* P6/mmm YSi$_2$(10-10) deposited on P6$_3$/mmc InSe(0001): ML-r2SCAN+rVV10 with HSE06 band edges (remark: this method failed a lab check) Schottky barrier Φ$_n$ -0.14 eV
* P63/mmc Ti(10-10) on Immm Rb2PtS2(011): ML-r2SCAN+rVV10 with HSE06 band edges (remark: this method failed a lab check) Schottky barrier Φ$_n$ 0.41 eV
* Fd-3m YRh$_2$(100) deposited on P4$_2$/nmc ZrO$_2$(001): ML-r2SCAN+rVV10 with HSE06 band edges (remark: this method failed a lab check) Schottky barrier Φ$_n$ 1.33 eV
* Cmcm V$_2$B$_3$(010) deposited on Pmc2$_1$ AlGaN$_2$(100) [wurtzite (11-20)], lattice match 2: ML-r2SCAN+rVV10 with HSE06 band edges (remark: this method failed a lab check) Schottky barrier Φ$_n$ 1.82 eV
* P-62m TaN(10-10) deposited on P4$_2$/mnm MgF$_2$(100): ML-r2SCAN+rVV10 with HSE06 band edges (remark: this method failed a lab check) Schottky barrier Φ$_n$ 2.53 eV
* Fm-3m Au(100) deposited on Pnma Cd$_2$GeAs$_4$(001): ML-r2SCAN+rVV10 with HSE06 band edges (remark: this method failed a lab check) Schottky barrier Φ$_n$ 0.62 eV
* Cmcm V2B3(010) on I4/mmm SnF4(001): ML-r2SCAN+rVV10 with HSE06 band edges (remark: this method failed a lab check) Schottky barrier Φ$_n$ 0.01 eV
* Fm-3m Al(111) on I-42d ZnSiAs2(100): ML-r2SCAN+rVV10 with HSE06 band edges (remark: this method failed a lab check) Schottky barrier Φ$_n$ 1.15 eV
* Fddd TiGe$_2$(111) deposited on F-43m AlAs(110), lattice match 2: ML-r2SCAN+rVV10 with HSE06 band edges (remark: this method failed a lab check) Schottky barrier Φ$_n$ 0.84 eV
* Pmmn Cu$_3$Sn(001) deposited on Cmce Ba$_5$Sb$_4$(100): ML-r2SCAN+rVV10 with HSE06 band edges (remark: this method failed a lab check) Schottky barrier Φ$_n$ 0.30 eV
* P2$_1$/m Ta$_2$Se$_3$(10-1) deposited on Fm-3m ZrO$_2$(111): ML-r2SCAN+rVV10 with HSE06 band edges (remark: this method failed a lab check) Schottky barrier Φ$_n$ 1.31 eV
* Fm-3m ZrN(100) on Cmcm SnSe(111): ML-r2SCAN+rVV10 with HSE06 band edges (remark: this method failed a lab check) Schottky barrier Φ$_n$ -0.16 eV
* P2$_1$/c MoO$_2$(010) deposited on P-3m1 MgCl$_2$(0001): ML-r2SCAN+rVV10 with HSE06 band edges (remark: this method failed a lab check) Schottky barrier Φ$_n$ 4.07 eV
* Fd-3m LaRu$_2$(110) deposited on Fm-3m ZrO$_2$(111): ML-r2SCAN+rVV10 with HSE06 band edges (remark: this method failed a lab check) Schottky barrier Φ$_n$ 1.16 eV
* C2/m CuAl(001) deposited on I-42d SiO$_2$(110): ML-r2SCAN+rVV10 with HSE06 band edges (remark: this method failed a lab check) Schottky barrier Φ$_n$ 3.04 eV
* P6/mmm HfB$_2$(10-11) deposited on I4$_1$/a SrZnF$_4$(001): ML-r2SCAN+rVV10 with HSE06 band edges (remark: this method failed a lab check) Schottky barrier Φ$_n$ 1.73 eV
* Fm-3m Al(100) deposited on I4/mmm Pr$_2$O$_2$Te(101): ML-r2SCAN+rVV10 with HSE06 band edges (remark: this method failed a lab check; 4f levels left out) Schottky barrier Φ$_n$ 1.49 eV
* I4/m Hf5Te4(100) on Ia-3 Dy2O3(110): ML-r2SCAN+rVV10 with HSE06 band edges (remark: this method failed a lab check; 4f levels left out) Schottky barrier Φ$_n$ 1.22 eV
* Fm-3m YSb(100) deposited on P4$_1$2$_1$2 SiO$_2$(101): ML-r2SCAN+rVV10 with HSE06 band edges (remark: this method failed a lab check) Schottky barrier Φ$_n$ 2.78 eV
* P-62m Pd$_2$Si(10-10) deposited on Fm-3m CaSe(100): ML-r2SCAN+rVV10 with HSE06 band edges (remark: this method failed a lab check) Schottky barrier Φ$_n$ 1.11 eV
* Cmcm YGe(010) deposited on I-42d AgInTe$_2$(110): ML-r2SCAN+rVV10 with HSE06 band edges (remark: this method failed a lab check) Schottky barrier Φ$_n$ 0.16 eV
* P6$_3$/mmc Ru(10-10) deposited on C2/c Bi$_2$Se$_3$O$_{10}$(11-1): ML-r2SCAN+rVV10 with HSE06 band edges (remark: this method failed a lab check) Schottky barrier Φ$_n$ 1.66 eV
* P4/mmm Sr$_2$Nb$_5$O$_9$(001) deposited on Cm InGa$_3$N$_4$(010) [wurtzite (11-20)]: ML-r2SCAN+rVV10 with HSE06 band edges (remark: this method failed a lab check) Schottky barrier Φ$_n$ 0.05 eV
* Fm-3m Al(111) on R3c ZnSnO3(11-20): ML-r2SCAN+rVV10 with HSE06 band edges (remark: this method failed a lab check) Schottky barrier Φ$_n$ -0.31 eV